Surrogate-model predictions

## bcc Na(110)/cubic TiNiSn(110)
surrogate r²SCAN+rVV10 results
remark: this method failed a lab check: work of separation
separation work: 1.5 J m⁻²

## Pmmn Cu3Sn(100) on Fm-3m Co2MnSi(110)
surrogate r²SCAN+rVV10 results
separation work: 3.08 J m⁻²

## orthorhombic ScGe2(010)/zircon-type HfSiO4(101)
surrogate r²SCAN+rVV10 results
remark: this method failed a lab check: work of separation
separation work: 1.51 J m⁻²

## tetragonal Zr2Ni(110)/hexagonal LaZn5(11-21)
surrogate r²SCAN+rVV10 results
separation work: 2.88 J m⁻²